monoclinic RbSbOF4 in P21/m, monoclinic by ML-r²SCAN+rVV10 -> conduction-band effective mass 0.78 m_0
monoclinic Cs2Sc2HfS6 (cesium scandium hafnium sulfide) in C2/m, monoclinic by ML-r²SCAN+rVV10 -> conduction-band effective mass 0.72 m_0
rhombohedral Li2Sn14Ge8S31 in R-3, rhombohedral, carriers: electrons by ML-HSE06 with spin-orbit coupling where it matters, over all directions -> conduction-band effective mass 0.90 m_0
Lu3Ga5O12 in Ia-3d by ML-DFT-r2SCAN -> conduction-band effective mass 0.33 m_0